1. Ag$_2$HgS$_2$Se$_2$Si (P$\bar{1}$), point defect V$_\text{Si}$: ML-r²SCAN with HSE06 band edges (remark: further charges may be stable) transition level above valence band (0/-1) 0.99 eV
2. CMgO$_3$ (Pbca), point defect Ir$_\text{Mg}$: ML-DD-RSH-CAM (remark: further charges may be stable) transition level above valence band (0/-1) 7.95 eV
3. Cd3Se2S (Cc), N on S's site: ML-r²SCAN+rVV10 with HSE06 band edges (remark: further charges may be stable) transition level above valence band (0/-1) 0.28 eV
4. cation-ordered wurtzite N$_4$WZn$_3$, point defect Al$_\text{Zn}$: ML-r²SCAN with HSE06 band edges (remark: further charges may be stable) transition level above valence band (0/-1) 3.56 eV